Neural-network predictions for possibly hypothetical materials (not simulated directly)

AlBeHgInLa2S8 (P1, triclinic) by ML-DFT (r2SCAN) => predicted minimum direct band gap 2.3 eV
CaLaAgSe2S (Pnma) by ML-hybrid DFT (HSE06) => predicted minimum direct band gap 2.3 eV